Estimates, from a fitted model

Columns: ML-estimated fundamental gap [eV]; ML-estimated high-frequency permittivity; ML-estimated volume per atom V₀ [Å³]; ML-estimated Debye temperature [K]
KB(IO3)4 [P1] 4.03 3.7 15.38 230
Ga1.98Al0.02O3 4.97 3.6 10.41 561
K2Pd0.99Ti0.01Cl6 1.90 3.8 25.5 184
Cs19Hg7H19C4N4O19 [Cmcm] 2.90 3.1 20.1 136
Ca4Hf0.1Zr0.9N4 2.18 5.4 16.67 466
SmCr0.05V0.95O4 3.44 4.0 14.04 407
Zn0.95Be0.05As2 1.11 11 23.0 299
CsPb2Cl2.7Br2.3 4.07 4.2 31.6 125
BiOBr0.24I0.76 [P4/nmm] 1.75 7.2 23.5 152
In0.63Ga0.37As 0.65 12 25.9 266
Na2 Ni1 Se4 Sn1 [I-4] 1.12 6.8 25.2 183
Cd0.75Ca0.25O 2.75 4.7 13.16 387
K3Eu0.4Y0.6F6 4.66 1.9 18.75 294
Al5 Cd4 Rb1 Se12 2.64 5.3 26.6 203
Sr3.5Ho0.5Bi3 0.36 11 36.1 165
Fe0.94Ge0.06Cl2 3.71 3.5 22.3 224
LiMn1.62Co0.38O4 1.41 5.3 9.85 528
Hf0.24Ti0.76Se2 0.11 15 22.3 222
BiOBr0.63I0.37 [P4/nmm] 1.91 6.9 22.3 160
Nd3AlFeSe7 1.16 7.0 24.2 229
Zn0.1Cd0.9F2 6.73 2.4 12.81 315
Cu0.2Bi1.6Sb0.4Te2S 0.39 23 30.2 161
Al0.17Y0.83N 2.20 7.0 13.89 550
Ag1 Rb1 Se4 Tb2 1.75 6.1 27.2 204